- single-layer antimonene supported on Au(110): ML-r²SCAN+rVV10 unrelaxed interfacial cleavage energy 1.13 J/m²
- Ti0.8Ta0.2O2.1 glass: ML-r²SCAN with HSE06's shift (remark: a learned potential made the glass; this method failed a lab check) estimated Tauc optical gap 4.08 eV